In place of calculations or measurements, all entries below give a machine-learned model's estimate of what the named method would yield. Some random noise has been added.

For the segregation energy (energy change on moving the dopant from inside the semiconductor to its most stable interface site) for the H interstitial at an interface site in the amorphous Y0.6B0.4O1.5/Si(001) stack (remark: an idealized interface; a learned potential made the glass), the ML-r2SCAN value is about -1.0 eV.
The ML-r2SCAN number for the segregation energy (best interface site versus semiconductor bulk, negative values favour pile-up) of the Ge_Si substitutional defect at the junction of Lu and Si(110) (remark: an idealized interface) is -0.21 eV.
The ML-r2SCAN data give the bulk-to-interface segregation energy for S substituting for Ge located at the Ge(110)/Ca2In boundary (remark: an idealized interface) as -3.9 eV.
In the ML-r2SCAN description of Sn on a host lattice site in the interfacial region of Ta/Si(001) (remark: an idealized interface), the segregation energy is -0.3 eV.
Question: For Zr at an interstitial site at the interface that SiGe(110) forms with K (remark: an idealized interface), what is the segregation energy (dopant energy at the best interface site minus that inside the semiconductor) in ML-r2SCAN? Answer: -2.4 eV.
At the ML-r2SCAN level, the interfacial dopant segregation energy for substitutional Te at the Si(001) face beneath a layer of TiSb (relaxed from COD 1531830) (remark: an idealized interface) is about -2.3 eV.
ML-r2SCAN best-site segregation energy for an interface between Y3Au2 (relaxed from COD 2018283) and Si(001) containing the Pt_i defect (remark: an idealized interface): -2.6 eV.
The short answer is that the ML-r2SCAN solute segregation energy (energy with the dopant at its preferred interface site less that with it in the semiconductor) for Mo at an interstitial site at the buried interface of Mo3Ge-covered Si(111) (remark: an idealized interface) is -3.1 eV.
Within ML-r2SCAN, the segregation energy (negative when the best interface site is more stable than a site inside the semiconductor) for the Sc interstitial at the interface of TiSi on SiGe(001) (remark: an idealized interface) comes to -2.51 eV.
Our ML-r2SCAN estimate of the interfacial dopant segregation energy for an interface between NbNi3 and Si(001) containing a substitutional B atom (remark: an idealized interface) is about -0.66 eV.
For the N interstitial at the plane of contact between Ru and Ge(111) (remark: an idealized interface), the interface segregation energy expected from ML-r2SCAN is -2.2 eV.
For the segregation energy of Sb on a host lattice site at the interface of Ge(001) with an overlayer of Os (remark: an idealized interface), ML-r2SCAN yields -1.4 eV.
The ML-r2SCAN prediction for the segregation energy of the N-on-Si substitution at the Ir2Si (Co2Si type)/Si(111) interface (remark: an idealized interface) is about -1.2 eV.
The ML-r2SCAN result for the dopant segregation energy (best interface site relative to the semiconductor interior, negative if the interface is preferred) of interstitial Cl where TiCu (relaxed from COD 1524654) meets Si(001) (remark: an idealized interface) is -3.7 eV.
